{"formula": "SnAs4Te7", "sg": "P-3m1", "xc": "ML-r2SCAN and r2SCAN+rVV10", "electronic part of the relative permittivity (ε_el)": 31.7}
{"formula": "SrCaGa8O14", "sg": "Pm", "xc": "ML-r2SCANh", "electronic part of the relative permittivity (ε_el)": 3.28}
{"formula": "Ga4InBSb2As4", "sg": "P-4m2", "xc": "ML-r2SCAN", "optical dielectric constant calculated with r2SCAN": 13.7}
{"formula": "YLa3Ba4Se6S2F4", "sg": "P-1", "xc": "ML-r2SCAN0", "electronic part of the relative permittivity (ε_el)": 4.58}